# Output of a DFT surrogate (not calculations)

crystal & symmetry & method & result \\
\hline
MnO4U & Imma & ML-r2SCAN+U and HSE06 & refraction index 2.24 \\
Sn(NO3)3 & P21/c & ML-r2SCAN+rVV10 & formation enthalpy with spin-orbit coupling -0.58 eV atom⁻¹ \\
Sc3CuSi7 & Cmcm & ML-r2SCAN meta-GGA & ε2^inter(1.25 eV) 37.6 \\
Co4RhIr3 & C2/m & ML-r2SCAN meta-GGA & cohesive energy Ec including the spin-orbit interaction 5.33 eV atom⁻¹ \\
CaIr3PtV & I4/m & ML-r2SCAN meta-GGA & ε2^inter(3 eV) 20.3 \\
C3Ca2Li4O16Sr3U & P-1 & ML-r2SCAN meta-GGA & elastic tensor component C66 36.7 GPa \\
Ca4GeN4 (10-1) surface & P2_1/c & ML-r2SCAN meta-GGA & estimated surface gap 1.31 eV \\
LaCoRhSn2 & P4/nmm & ML-r2SCAN meta-GGA & K 99 GPa \\